Task: estimate the ML-r²SCAN+rVV10 result for amorphous Hf90Si10 oxynitride with 50% N (remark: a learned potential made the glass).
Answer: ΔE_form -2.62 eV per atom

Task: estimate the ML-r²SCAN+rVV10 result for amorphous Si61Hf22Y17 oxide (remark: a learned potential made the glass).
Answer: ΔE_form -3.27 eV per atom

Q: What does ML-r2SCAN meta-GGA give for amorphous Fe32Ni53Ti15 (remark: a learned potential made the glass)?
A: The ΔE_form is -0.08 eV per atom.

Task: estimate the ML-r²SCAN+rVV10 result for amorphous Sn60Si40 oxide (remark: a learned potential made the glass).
Answer: ΔE_form -2.16 eV per atom

Q: What does ML-r²SCAN+rVV10 give for amorphous Ni₀.₄₈N₀.₅₂ (density 2.551 g/cm³) (remark: a learned potential made the glass)?
A: The ΔE_form is 0.22 eV per atom.

Q: What does ML-r²SCAN+rVV10 give for amorphous Hf₀.₃₈Zr₀.₂₈La₀.₁₇Si₀.₁₇O₁.₉₁₅ (remark: a learned potential made the glass)?
A: The ΔE_form is -3.60 eV per atom.

Task: estimate the ML-r²SCAN+rVV10 result for amorphous Si₀.₄₈Ta₀.₄₅B₀.₀₇O₂.₁₉ (remark: a learned potential made the glass).
Answer: ΔE_form -2.95 eV per atom

Task: estimate the ML-r²SCAN+rVV10 result for amorphous Nb₀.₁₄Si₀.₅₈H₀.₂₈ (density 1.908 g/cm³) (remark: a learned potential made the glass).
Answer: ΔE_form 0.08 eV per atom

Task: estimate the ML-r²SCAN+rVV10 result for amorphous C59Zr19Si22 at 2.917 g/cm³ (remark: a learned potential made the glass).
Answer: ΔE_form 0.13 eV per atom

Task: estimate the ML-r²SCAN+rVV10 result for amorphous Ta₀.₈₆Te₀.₁₄O₂.₄₃ (remark: a learned potential made the glass).
Answer: ΔE_form -2.78 eV per atom

Q: What does ML-r2SCAN meta-GGA give for amorphous Mo₀.₄₅W₀.₃₅Y₀.₂ (remark: a learned potential made the glass)?
A: The ΔE_form is 0.41 eV per atom.

Task: estimate the ML-r2SCAN meta-GGA result for amorphous Fe₀.₅₆Ga₀.₂B₀.₂₄ (remark: a learned potential made the glass).
Answer: ΔE_form 0.00 eV per atom

Q: What does ML-r²SCAN+rVV10 give for amorphous SiHfCaOxNy (Si:Hf:Ca = 41:37:22, O:N = 95:5) (remark: a learned potential made the glass)?
A: The ΔE_form is -3.24 eV per atom.

Task: estimate the ML-r²SCAN+rVV10 result for amorphous Hf₀.₈₃Ti₀.₁₇O₂ (remark: a learned potential made the glass).
Answer: ΔE_form -3.67 eV per atom

Task: estimate the ML-r²SCAN+rVV10 result for La23.8Ba20.3O55.9 glass (remark: a learned potential made the glass).
Answer: ΔE_form -3.28 eV per atom

Q: What does ML-r2SCAN meta-GGA give for amorphous Ni₀.₄₄Zr₀.₂₈Co₀.₂₈ (remark: a learned potential made the glass)?
A: The ΔE_form is -0.19 eV per atom.